Properties predicted by machine learning for known or invented materials (not first-principles results).

We ran ML-r2SCAN+rVV10 with HSE06 band edges on a nickel interstitial (Ni$_\text{i}$) in CdCu$_2$GeTe$_2$Se$_2$ (space group Fmm2, No. 42) (remark: further charges may be stable) and found that its transition level ε(+1/0) measured down from the CBM is 0.4 eV.
When PtSc (space group Pmc2$_1$, No. 26) is calculated with ML-r2SCAN, the mean atomic volume is 19 Å³/atom.